Calculated results with some random noise added

## wurtzite AlN (space group P63mc), vacancy of N next to interstitial H
approximate HSE results
remark: the atom fills the vacancy
ε(+2/0) − E_v: 3.35 eV

## monoclinic HfO₂, Mg_Hf-Y_Hf pair
approximate HSE results
remark: the host may rearrange around Mg_Hf–Y_Hf(+1)
ε(+1/0) − E_v: 0.79 eV

## diamond cubic Si (space group Fd-3m), interstitial H
approximate HSE results
ε(+1/-1) − E_v: 1.1 eV

## alpha-Al₂O₃ (space group R-3c, No. 167), Cl_O-Va_O pair
approximate HSE results
ε(+3/+2) − E_v: 3.4 eV

## monoclinic Ga₂O₃, Fe_Ga-N_O pair
approximate HSE results
remark: the host may rearrange around Fe_Ga–N_O(+5); Fe_Ga–N_O(+5) may not be converged; the host may rearrange around Fe_Ga–N_O(+4); Fe_Ga–N_O(+4) may not be converged
ε(+5/+4) − E_v: 0.97 eV

## hexagonal La2O3 (space group P-3m1), N on O's site
approximate HSE results
remark: N_O(+4) may not be converged; the host may rearrange around N_O(+2)
ε(+4/+2) − E_v: 1.73 eV

## 4H-SiC, C_Si-Cᵢ pair
approximate HSE results
ε(0/-1) − E_v: 2.2 eV

## InGaZnO₄ (space group P2/m, No. 10), Al_Ga-Li_Zn pair, an ordered alloy
approximate HSE results
ε(+1/0) − E_v: 0.36 eV

## beta-Si₃N₄, P_Si-Va_Si pair
approximate HSE results
remark: P_Si–v_Si(-5) may not be converged; P_Si–v_Si can rearrange into a lower defect
ε(-3/-5) − E_v: 5.72 eV

## anatase (TiO₂), Mg_Ti-Y_Ti pair
approximate HSE results
ε(-1/-3) − E_v: 1.33 eV